ML-r2SCAN with hybrid band edges predicts that the La0.6Hf0.4O1.46N0.16/Si interface (remark: a learned potential made the glass; this method failed a lab check) has a conduction-band offset (La0.6Hf0.4O1.46N0.16 minus Si) of 1.63 eV.
ML-r2SCAN with hybrid band edges gives the HfO1.22N0.52/WSe2 monolayer interface (remark: a learned potential made the glass; this method failed a lab check) a conduction-band offset (Hf1O1.22N0.52 minus WSe2) of 1.23 eV.
ML-r2SCAN with hybrid band edges gives the Sn0.7Ga0.3O1.85/MoTe2 monolayer interface (remark: a learned potential made the glass; this method failed a lab check) a conduction-band offset (Sn0.7Ga0.3O1.85 minus MoTe2) of -1.47 eV.
ML-r2SCAN with hybrid band edges predicts that the Ba0.9Al0.1O1.05/GaN interface (remark: a learned potential made the glass; this method failed a lab check) has a conduction-band offset (Ba0.9Al0.1O1.05 minus GaN) of 0.92 eV.
ML-r2SCAN with hybrid band edges gives the B0.5Sn0.5O1.5N0.17/4H-SiC interface (remark: a learned potential made the glass; this method failed a lab check) a conduction-band offset (B0.5Sn0.5O1.5N0.17 minus 4H-SiC) of -0.44 eV.
ML-r2SCAN with hybrid band edges gives amorphous Nb0.9Ti0.1O2.45 on 4H-SiC (remark: a learned potential made the glass; this method failed a lab check) a conduction-band offset (Nb0.9Ti0.1O2.45 minus 4H-SiC) of -0.20 eV.
ML-r2SCAN with hybrid band edges gives the Sc0.8Ta0.2O1.7/4H-SiC interface (remark: a learned potential made the glass; this method failed a lab check) a conduction-band offset (Sc0.8Ta0.2O1.7 minus 4H-SiC) of 0.50 eV.
ML-r2SCAN with hybrid band edges gives the Si0.8Sm0.2O1.9/MoS2 monolayer interface (remark: a learned potential made the glass; this method failed a lab check; 4f levels left out) a conduction-band offset (Si0.8Sm0.2O1.9 minus MoS2) of 2.84 eV.
ML-r2SCAN with hybrid band edges predicts that amorphous Zr0.7P0.3O2.15 on SiGe3 (remark: a learned potential made the glass; this method failed a lab check) has a conduction-band offset (Zr0.7P0.3O2.15 minus SiGe3) of 2.35 eV.
ML-r2SCAN with hybrid band edges gives the Ho2O3/MoTe2 monolayer interface (remark: a learned potential made the glass; this method failed a lab check; 4f levels left out) a conduction-band offset (Ho2O3 minus MoTe2) of 2.66 eV.
ML-r2SCAN with hybrid band edges predicts that the Al0.7Sc0.3O1.5/GaN interface (remark: a learned potential made the glass; this method failed a lab check) has a conduction-band offset (Al0.7Sc0.3O1.5 minus GaN) of 2.37 eV.
ML-r2SCAN with hybrid band edges predicts that the TbYO3/WSe2 monolayer interface (remark: a learned potential made the glass; this method failed a lab check; 4f levels left out) has a conduction-band offset (TbYO3 minus WSe2) of 2.65 eV.
ML-r2SCAN with hybrid band edges predicts that the Sc0.9Al0.1O1.5/Ge interface (remark: a learned potential made the glass; this method failed a lab check) has a conduction-band offset (Sc0.9Al0.1O1.5 minus Ge) of 2.71 eV.
ML-r2SCAN with hybrid band edges gives amorphous Lu0.6Ga0.4O1.09N0.27 on 4H-SiC (remark: a learned potential made the glass; this method failed a lab check) a conduction-band offset (Lu0.6Ga0.4O1.09N0.27 minus 4H-SiC) of -0.37 eV.
ML-r2SCAN with hybrid band edges predicts that the NdO0.33N0.78/4H-SiC interface (remark: a learned potential made the glass; this method failed a lab check; 4f levels left out) has a conduction-band offset (Nd1O0.33N0.78 minus 4H-SiC) of -0.87 eV.
ML-r2SCAN with hybrid band edges gives the Dy0.7Ti0.3ON0.43/InGaAs2 interface (remark: a learned potential made the glass; this method failed a lab check; 4f levels left out) a conduction-band offset (Dy0.7Ti0.3O1N0.43 minus InGaAs2) of 2.05 eV.
ML-r2SCAN with hybrid band edges predicts that the Hf0.9Y0.1O1.95/InAs interface (remark: a learned potential made the glass; this method failed a lab check) has a conduction-band offset (Hf0.9Y0.1O1.95 minus InAs) of 3.40 eV.
ML-r2SCAN with hybrid band edges gives amorphous B0.7Nb0.3O1.8 on Ge7Sn (remark: a learned potential made the glass; this method failed a lab check) a conduction-band offset (B0.7Nb0.3O1.8 minus Ge7Sn) of 2.13 eV.
ML-r2SCAN with hybrid band edges predicts that the Si0.7Al0.3O0.74N0.74/Ge interface (remark: a learned potential made the glass; this method failed a lab check) has a conduction-band offset (Si0.7Al0.3O0.74N0.74 minus Ge) of 3.21 eV.
ML-r2SCAN with hybrid band edges gives the Sm2O3/InAlAs2 interface (remark: a learned potential made the glass; this method failed a lab check; 4f levels left out) a conduction-band offset (Sm2O3 minus InAlAs2) of 1.43 eV.
ML-r2SCAN with hybrid band edges predicts that the Ta0.8Y0.2O2.3/InAlAs2 interface (remark: a learned potential made the glass; this method failed a lab check) has a conduction-band offset (Ta0.8Y0.2O2.3 minus InAlAs2) of 1.11 eV.
ML-r2SCAN with hybrid band edges gives the Hf0.6Zn0.4O0.97N0.42/GaN interface (remark: a learned potential made the glass; this method failed a lab check) a conduction-band offset (Hf0.6Zn0.4O0.97N0.42 minus GaN) of 0.83 eV.
ML-r2SCAN with hybrid band edges gives the Ba2La2O5/GaN interface (remark: a learned potential made the glass; this method failed a lab check) a conduction-band offset (Ba2La2O5 minus GaN) of 1.20 eV.
ML-r2SCAN with hybrid band edges gives the Sr0.8Ca0.2O/4H-SiC interface (remark: a learned potential made the glass; this method failed a lab check) a conduction-band offset (Sr0.8Ca0.2O1 minus 4H-SiC) of -0.73 eV.